Source of all values: a machine-learned model estimating the named method's output, not calculations or measurements. Some random noise has been added.

[ML-estimated HSE06] The pair binding strength (energy by which the neutral pair lies below its separate neutral constituents) for silicon containing the Re_Si substitutional defect and the C_i defect as nearest neighbours is 2.05 eV.
The ML-estimated HSE06 functional places the neutral-state binding energy for one N atom in an interstitial position directly beside one C atom in place of a host O atom in wurtzite BeO at about 6.4 eV.
Within ML-estimated HSE06, the binding energy (energy released when two neutral defects form a neutral pair) for the O-on-S substitution next to a single Au interstitial in WS2 (P63/mmc) comes to 0.7 eV.
According to ML-estimated HSE06, the defect binding energy (pair and separate parts all uncharged, positive means bound) for a single Mn interstitial immediately neighbouring one Sb atom in place of a host N atom in cubic BN equals about 0.5 eV.
The table lists the ML-estimated r2SCAN bulk-to-interface transfer energy (dopant energy at the best interface site minus that in the semiconductor) for a single As atom replacing Si at the Si(001) face beneath a layer of Ca (remark: an idealized interface) as about -1.6 eV.
In the ML-estimated HSE06 description of hafnon, HfSiO4 containing a single Cl atom replacing O and the W interstitial as nearest neighbours, the pair binding strength (energy by which the neutral pair lies below its separate neutral constituents) is -0.4 eV.
Note that the ML-estimated HSE06 defect-defect binding energy for the As-on-O substitution with an extra Co atom between lattice sites as its nearest neighbour in bixbyite Sc2O3 (remark: all defects neutral) is 3.5 eV.
Estimated pair stabilization energy (energy saved by combining two neutral defects into a neutral complex) for Au at an interstitial site with a single Te atom replacing O as its nearest neighbour in La2O3 (ML-estimated HSE06): -0.06 eV.
